ML-r2SCAN meta-GGA predicts that a MgPo(100) slab in P4_2/mnm has an E_vac − E_VBM of 5.7 eV.

ML-r2SCAN meta-GGA predicts that a CaS(10-10) slab in P6_3/mmc has an E_vac − E_VBM of 5.1 eV.

ML-r2SCAN meta-GGA gives an Al2BaSe2S2(041) slab in Cccm an E_vac − E_VBM of 6.2 eV.

ML-r2SCAN meta-GGA gives a MnSrSbF(102) slab in P4/nmm an E_vac − E_VBM of 3.6 eV.

ML-r²SCAN+U gives a Rh2MnO4(010) slab in Pnma an E_vac − E_VBM of 4.7 eV.

ML-r²SCAN+rVV10 gives a MoN2(331) slab in Fd-3m an E_vac − E_VBM of 5.7 eV.

ML-r²SCAN+rVV10 predicts that a C16H18N4O2(001) slab in P-1 has an E_vac − E_VBM of 5.2 eV.

ML-r²SCAN+rVV10 predicts that a HgSr2O3(01-12) slab in P-3m1 has an E_vac − E_VBM of 4.4 eV.

ML-GGA-PBEsol gives an AlYO3(121) slab in Pnma an E_vac − E_VBM of 6.6 eV.

ML-r²SCAN+rVV10 predicts that the (120) surface of Na2TlAsS4 in Pmn21 has an E_vac − E_VBM of 5.1 eV.

ML-r²SCAN+rVV10 gives an Al6RbCsO4N4(010) slab in C222 an E_vac − E_VBM of 1.2 eV.

ML-r²SCAN+rVV10 predicts that the (001) surface of GeBi2O4 in C2/m has an E_vac − E_VBM of 4.9 eV.

ML-r²SCAN+rVV10 predicts that the (100) surface of PbGeS3 in P21/c has an E_vac − E_VBM of 5.9 eV.

ML-r2SCAN meta-GGA gives a HfNa2O3(201) slab in C2/m an E_vac − E_VBM of 4.7 eV.

ML-r2SCAN meta-GGA predicts that a ThAl2SrO6(112) slab in I-42m has an E_vac − E_VBM of 6.4 eV.

ML-r2SCAN meta-GGA gives a WBa2NaO4N(112) slab in P4mm an E_vac − E_VBM of 3.8 eV.

ML-r2SCAN meta-GGA predicts that a NaCa14RuO32(013) slab in Imm2 has an E_vac − E_VBM of 4.5 eV.

ML-r2SCAN meta-GGA gives the (11-1) surface of NdAcBe2O5 in C2 (remark: 4f levels left out) an E_vac − E_VBM of 4.9 eV.

ML-r2SCAN meta-GGA predicts that a Be2ScSiGeN5(010) slab in Pnc2 has an E_vac − E_VBM of 5.1 eV.

ML-r2SCAN meta-GGA predicts that a SnAs2O8(010) slab in P2/c has an E_vac − E_VBM of 8.9 eV.

ML-r²SCAN+rVV10 gives a Mg2SeS(001) slab in Pnma an E_vac − E_VBM of 6.2 eV.

ML-r2SCAN meta-GGA gives a TiBaTe3(011) slab in Pnma an E_vac − E_VBM of 4.6 eV.

ML-r2SCAN meta-GGA gives the (01-12) surface of ZnRhF6 in R-3 an E_vac − E_VBM of 8.4 eV.

ML-r²SCAN+rVV10 gives a C16H17NSi(001) slab in P2_1/m an E_vac − E_VBM of 4.9 eV.